## V2MoAg9 (space group #123)
ML-r2SCAN results
plasma frequency ωp: 3.31 eV

## (0001)-oriented RbTbTe2 surface (space group #166), from the bulk band edges
ML-HSE06 results
remark: 4f levels left out
ionization potential (IP): 1.84 eV